Predictions of a model fitted to DFT for real and hypothetical materials (not simulated directly)

- NbPt8Al2 in Cm: ML-r2SCAN predicted band gap 0.00 eV
- La2Zr in Cmcm, (311) surface: ML-r2SCAN surface energy 0.89 J m⁻²
- triclinic Al2 Ca1 Nb9 Os3 in P1, #1: ML-r2SCAN B0 173 GPa
- orthorhombic Be1 Ho1 S4 Tb1(010) slab in Pnma, #62: ML-r2SCAN (remark: 4f levels left out) ionization energy 6.19 eV
- Y5Si3(10-10) deposited on SrS(100), lattice match 2: ML-r2SCAN+rVV10 (remark: this method failed a lab check) work of separation W_sep 0.95 J m⁻²
- monoclinic Ac1 Cl1 O4 Te1 in P21/c, #14: ML-r2SCAN electronic contribution to the dielectric constant from r2SCAN 3.47
- LiZn8GaSe2S8 in P21: ML-r2SCAN+rVV10 hole effective mass mh* 1.03 m_0
- melt-quenched amorphous aluminum silicon boron oxynitride (Al0.55Si0.24B0.21O0.793N0.551): ML-r2SCAN+rVV10 (remark: a learned potential made the glass) volumetric mass density 2.83 g/cm^3
- Pt(001)/YF3(001) stack: ML-r2SCAN+rVV10 with HSE06 band edges n-type SBH 5.38 eV
- Ir(111)/Ta-terminated Ta2AlC(0001) stack: ML-r2SCAN+rVV10 (remark: this method failed a lab check) work of separation W_sep 6.50 J m⁻²
- Bi4Se5S in P21/m, In on Bi's site, in the growth that favours it most: ML-r2SCAN with HSE06 band edges (remark: further charges may be stable) formation energy (EF = Eg/2) 0.41 eV
- orthorhombic Ag2 Ca1 F4 in Cmmm, #65: ML-r2SCAN static k value 7.0